| Formula | Symmetry | Case | Functional | Remark | Result |
|---|---|---|---|---|---|
| junction between Sr$_{0.5}$Pb$_{0.5}$Ti$_{0.75}$Ge$_{0.25}$O$_3$ and YGa$_{0.5}$In$_{0.5}$O$_3$ grown on LaAlO$_3$(001) | - | - | an ML model of a dielectric-dependent hybrid + spin-orbit coupling | this method failed a lab check | conduction-band offset (YGa$_{0.5}$In$_{0.5}$O$_3$ minus Sr$_{0.5}$Pb$_{0.5}$Ti$_{0.75}$Ge$_{0.25}$O$_3$) 1.8 eV |
| ordered Na$_{1.5}$Rb$_{0.5}$OsO$_4$ | P$\bar{3}$m1 | - | ML-HSE06 | - | estimated energy gap 2.4 eV |
| FeZn$_2$BaSi$_2$O$_9$ | C2 | 300 K | ML-r²SCAN+U | - | isotopically pure κ$_{ph}$ 2.6 W/mK |
| stannite Ag$_2$ZnSnS$_4$ (001)/Ruddlesden-Popper Ca$_3$Ti$_2$O$_7$ (100) heterostructure | - | - | ML-r²SCAN+rVV10 with HSE06 band edges | - | valence-band offset (Ag$_2$ZnSnS$_4$ minus Ca$_3$Ti$_2$O$_7$) 1.1 eV |
| NiPtTe2 | R3m | (01-12) surface | ML-r²SCAN+rVV10 | - | E$_{vac}$ − E$_F$ 4.9 eV |
| MnGeTe$_2$ | I$\bar{4}$2d | $\mathrm{Ge_{Mn}}$, Δμ at the growth limit of lowest defect ΔH$_f$ | ML-r²SCAN+rVV10 with HSE06 band edges | further charges may be stable | defect formation energy E^f for a mid-gap Fermi level 0.5 eV |
| ordered Bi$_2$Se$_{1.5}$S$_{1.5}$ | Pmc2$_1$ | - | ML-r2SCAN | - | estimated energy gap 1.4 eV |
| Ba0.5Pb0.5Zr0.5Ge0.5O3/AgTaO3 on CaTiO3(001) | - | - | an ML model of a dielectric-dependent hybrid + spin-orbit coupling | this method failed a lab check | conduction-band offset (AgTaO$_3$ minus Ba$_{0.5}$Pb$_{0.5}$Zr$_{0.5}$Ge$_{0.5}$O$_3$) -1.0 eV |
| a-SiO$_2$/TmO_x/a-HfO$_2$ (3.6×10¹⁴ Tm atoms/cm² in the interlayer) | - | - | ML-r2SCAN | a learned potential made the glass; this method failed a lab check; the HfO2 is largely crystalline | ΔVt -0.24 V |
| LiTa4AuS8O4 | Cm | - | ML-r2SCAN | - | ε(0) 19 |
| junction between GaAs$_{0.5}$P$_{0.5}$ and GaAs$_{0.125}$P$_{0.875}$ grown on In$_{0.25}$Al$_{0.75}$As(001) | - | - | ML-HSE06 + spin-orbit coupling | this method failed a lab check | conduction-band offset (GaAs$_{0.125}$P$_{0.875}$ minus GaAs$_{0.5}$P$_{0.5}$) -0.2 eV |
| junction between InAs$_{0.9375}$Sb$_{0.0625}$ and GaAs grown on InP(001) | - | - | ML-HSE06 + spin-orbit coupling | this method failed a lab check | conduction-band offset (GaAs minus InAs$_{0.9375}$Sb$_{0.0625}$) 0.4 eV |